Machine-learning estimates, not calculations

{"compound": "Fd-3m LuRh2(110) on Pm-3m YZn(100)", "method": "surrogate r²SCAN+rVV10", "work of separation per unit area [J m-2]": 4.08}
{"compound": "hexagonal Zr₅Si₃(0001)/trigonal Co₂AlSi₂(0001) interface", "method": "surrogate r²SCAN+rVV10", "work of separation per unit area [J m-2]": 3.48}
{"compound": "C15 NdPt₂(111)/hexagonal AgCoO₂(0001) interface", "method": "surrogate r²SCAN+rVV10", "remark": "this method failed a lab check: work of separation", "work of separation per unit area [J m-2]": 3.5}
{"compound": "R-3m Sb(0001) on Fm-3m YB12(100)", "method": "surrogate r²SCAN+rVV10", "work of separation per unit area [J m-2]": 0.97}